Surrogate-model predictions

Crystal	Theory	Remark	Work of separation W_sep [J/m^2]
magnesium(10-10) deposited on molybdenum diboride (10-14)	ML-estimated r2SCAN+rVV10	-	2.4
Ta3Al2C(110) deposited on Nb2Se3(10-1)	ML-estimated r2SCAN+rVV10	-	1.9
lanthanum monosulfide (100) deposited on germanium(111)	ML-estimated r2SCAN+rVV10	this method failed a lab check: work of separation	1.7
R-3m CaCN2(01-12) on P-31m SrSb2O6(10-12)	ML-estimated r2SCAN+rVV10	-	1
nickel antimonide (10-11) deposited on chromium nitride (100)	ML-estimated r2SCAN+rVV10	this method failed a lab check: work of separation	2.1
copper diselenide (101) deposited on iridium(100)	ML-estimated r2SCAN+rVV10	-	2.9
sodium(100) deposited on ScNiSb(110)	ML-estimated r2SCAN+rVV10	this method failed a lab check: work of separation	1.1
SrMg2Bi2(0001) deposited on indium phosphide (110)	ML-estimated r2SCAN+rVV10	-	0.8